Neural-network predictions (not calculations)

With ML-r2SCAN shifted to the HSE06 gap, we obtain for DySbO3 (space group P-1) (remark: 4f levels left out) a predicted onset energy in excess of the band gap Eg of 0.351 eV.